Estimated by a model fitted to DFT

| compound | theory | remark | result |
|---|---|---|---|
| cubic Mo3Ga (110) covered by cubic Ir2P (111) | surrogate r²SCAN+rVV10 | - | work of separation per unit area 4.53 J/m2 |
| Cu3Au(111) on La2SiO5(−101) (X1 oxyorthosilicate structure) | surrogate r²SCAN+rVV10 | this method failed a lab check: a work of adhesion's change between two substrates | interface separation energy 0.95 J/m2 |
| P4/mcc NbTe4(100) on R-3m KTbS2(0001) | surrogate r²SCAN+rVV10 | this method failed a lab check: work of separation | work of separation per unit area 0.31 J/m2 |
| cubic ZnFe2O4 (100) covered by cubic LiGa (100) | surrogate r²SCAN+rVV10 | this method failed a lab check: work of separation | work of separation per unit area 2.48 J/m2 |